Properties predicted by machine learning for possibly hypothetical materials (not calculations)

[an ML model of the study of adsorption in HSE06 (starting from r2SCAN+rVV10's structures)] UH12C8O6(100) (P-1, #2): E_ads of H2O (HSE06) = -0.44 eV
[ML-DFT (PBEsol)] ReVZr(01-12) (P3m1, #156): surface energy per unit area = 2.78 J/m2